## Pt$_{9}$Pd$_{3}$Ga$_{6}$Zn$_{2}$(001) slab (Immm)
ML-r2SCAN meta-GGA results
work function: 4.7 eV

## NiCo$_{7}$Ge$_{16}$ (Fm-3m)
ML-r2SCAN meta-GGA results
shear modulus: 46 GPa

## SnSe$_{2}$ (0001) [P-3m1] on Fe$_{2}$O$_{3}$ (0001) [R-3c]
ML-r2SCAN+rVV10 with HSE06 band edges results
valence offset (film less substrate): 0.0 eV

## BaSnCl4 (R-3m), (01-12) surface
ML-r2SCAN+rVV10 results
surface energy: 0.2 J/m²

## amorphous Fe-Co-Zr (18 at.% Co and 10 at.% Zr, balance Fe)
ML-r2SCAN meta-GGA results
remark: a learned potential made the glass
formation energy: 0.1 eV/atom

## CaCu$_{6}$S$_{6}$ (R-3m)
ML-r2SCAN meta-GGA results
plasma frequency: 2.6 eV

## La6RhZr2S3 (C2/m)
ML-r2SCAN+rVV10 results
estimated band gap: 0.0 eV

## amorphous Te-As-Si-Ge (4 at.% As, 4 at.% Si and 2 at.% Ge, balance Te)
ML-HSE06 hybrid DFT results
remark: a learned potential made the glass
estimated gap without tail states: 1.2 eV

## Ir (111) coating on rock salt-type LiCl (110)
ML-r2SCAN+rVV10 results
remark: this method failed a lab check
work of separation: 0.6 J/m²

## Tc$_{2}$TiPa(331) slab (Fm-3m)
ML-r2SCAN+rVV10 results
surface energy: 2.1 J/m²

## CsRbTl4Cr2F12 (Fm-3m), (331) surface
ML-r2SCAN meta-GGA results
surface energy: 0.2 J/m²

## La$_{2}$ScFeO$_{6}$ (R3)
ML-r2SCAN+U results
estimated band gap: 2.9 eV

## Ga (010) coating on calcite-type MgCO$_{3}$ (10−14)
ML-r2SCAN+rVV10 with HSE06 band edges results
electron barrier: 2.9 eV

## Ca (Im-3m), dilute Cu solute
ML-r2SCAN meta-GGA results
heat of solution from its element: 0.7 eV

## CuPd$_{3}$Sc$_{2}$ (Cm)
ML-r2SCAN meta-GGA results
plasma frequency: 4.0 eV

## Pt$_{3}$VS (Cc)
ML-r2SCAN meta-GGA results
shear modulus: 58 GPa

## amorphous Lu61Hf39 oxynitride with 67% N
ML-r2SCAN+rVV10 results
remark: a learned potential made the glass
Young's modulus: 136 GPa

## Sr3Y2Al3In2Ge15 (I-4)
ML-DFT (PBEsol) results
shear modulus: 30 GPa

## ML BiOI supported on Ag (100)
ML-r2SCAN+rVV10 results
unrelaxed work of separation: 0.5 J/m²

## amorphous SiLaTaON (21.5 at.% Si, 14.1 at.% La, 3.5 at.% Ta, 36.5 at.% O and 24.3 at.% N)
an ML model of a learned potential results
density: 4.9 g/cm³

## In (I4/mmm), dilute Si solute
ML-r2SCAN meta-GGA results
heat of solution from its element: 1.2 eV

## interface of β-Ga$_{2}$O$_{3}$ with β-(Al$_{0.125}$Ga$_{0.875}$)$_{2}$O$_{3}$, coherently strained to (010)-oriented β-Al$_{0.5}$In$_{0.25}$Ga$_{1.25}$O$_{3}$
an ML model of a dielectric-dependent hybrid with spin–orbit coupling results
remark: this method failed a lab check
hole barrier from the first layer into the second: 0.0 eV

## Tl2CuCdScTe4 (P3m1)
ML-r2SCAN meta-GGA results
hole mass: 0.4 m_e

## SrAgY (Pnma), (001) surface
ML-r2SCAN+rVV10 results
surface energy: 0.8 J/m²